Estimates for ideal, clean interfaces

Task: estimate the estimated r2SCAN+rVV10 result for a TmIn3 (110)/Ti2GaN (0001) junction.
Answer: ideal work of separation 3.09 J/m²

Q: What does estimated r2SCAN+rVV10 give for a TiW (111) [bcc (111)]/ZrSe3 (001) junction (remark: this method failed a lab check: work of separation)?
A: The ideal work of separation is 3.3 J/m².